Source of all values: a machine-learned model estimating the named method's output, not calculations or measurements. Some random noise has been added.

At the ML-r2SCAN level, the best-site segregation energy for a substitutional In atom placed at the Hf (hcp)-on-Ge(001) interface (remark: an idealized interface) is about -1.00 eV.
For a substitutional Zn atom at the boundary between Si(001) and a film of Ba (remark: an idealized interface), the ML-r2SCAN segregation energy per atom (most stable interface position minus a position inside the semiconductor) is -1.66 eV.
The table lists the ML-r2SCAN segregation energy per dopant atom for Mo at an interstitial site placed at the Eu (bcc)-on-Si(001) interface (remark: an idealized interface) as -5.4 eV.
According to ML-r2SCAN, the segregation energy per dopant atom for substitutional Be placed at the RhSi (FeSi type)-on-SiGe(110) interface (remark: an idealized interface) equals -0.8 eV.
For the SrSi (relaxed from COD 1538529)/Si(110) interface with the F interstitial (remark: an idealized interface), we find the ML-r2SCAN best-site segregation energy to be about -3.18 eV.
With exchange and correlation described by ML-r2SCAN, the dopant segregation energy for substitutional P at the interface that Si(001) forms with Ca (remark: an idealized interface) is about -1.6 eV.
